Approximate values from a learned model for real and hypothetical materials (not simulated directly)

We ran ML-r2SCAN+rVV10 on melt-quenched amorphous Te-As-Ge-Sb (14 at.% As, 8 at.% Ge and 5 at.% Sb, balance Te) (remark: a learned potential made the glass) and found that its material density is 5.54 g/cc.
When BaSr3La8Yb6O4 in I4/mmm is calculated with ML-r2SCAN+rVV10, the bulk elastic modulus is 35.6 GPa.
We ran ML-r2SCAN+rVV10 on melt-quenched amorphous H-Zr-Si (46 at.% Zr and 7 at.% Si, balance H, 2.224 g/cc) (remark: a learned potential made the glass) and found that its formation energy is -0.49 eV atom⁻¹.
When a V₃Si/Ga₂AsP(001) Schottky contact is calculated with ML-r2SCAN meta-GGA, the interface energy is 0.64 J/m2.
When ScCoNiP2 in I-4m2 is calculated with ML-r2SCAN meta-GGA, the bulk elastic modulus is 172 GPa.
When the Sr₂FeO₃Br bilayer is calculated with ML-r2SCAN+rVV10 (remark: this method failed a lab check), the energy per unit area required to separate the layers is 0.324 J/m2.
When the (121) surface of Mg2Pd5Si in Pbam is calculated with ML-r2SCAN meta-GGA, the surface formation energy is 1.49 J/m2.
When S on B's site in Cu2B2SeS3 in C2 is calculated with ML-HSE06 hybrid DFT (remark: further charges may be stable), the E(0/-1) - E_VBM is 1.01 eV.
We ran ML-DFT (PBEsol) on the (30-1) surface of SrFeAlCrN2 in P21/m and found that its vacuum work function is 3.28 eV.
When triclinic Gd₅Y₅Ti₈O₄ in #2 is calculated with ML-r2SCAN+rVV10, the estimated E_gap is 0.00 eV.
When rhombohedral Rb₄Ce₃NpS₈ in #166 is calculated with ML-r2SCAN+rVV10, the bulk elastic modulus is 43.6 GPa.
We ran ML-r2SCAN with HSE06 band edges on RhTe2 on F-terminated diamond(001) (remark: this method failed a lab check) and found that its n-SBH is 1.69 eV.
When Zr9Sc6CoReN20 in P-1 is calculated with ML-r2SCAN meta-GGA, the heat of formation is -1.69 eV atom⁻¹.
When hexagonal LaRh₆Si₄ in #187 is calculated with ML-r2SCAN meta-GGA, the ωp is 3.20 eV.
We ran ML-r2SCAN meta-GGA on largely disordered MoRh on a-Al₂O₃ (remark: a learned potential made the glass; this method failed a lab check) and found that its WF_eff is 4.50 eV.
When P6/mmm NbAu₂(10-10) on a P2₁/c SrNb₂O₆(101) substrate is calculated with ML-r2SCAN+rVV10 with HSE06 band edges (remark: this method failed a lab check), the n-SBH is 0.29 eV.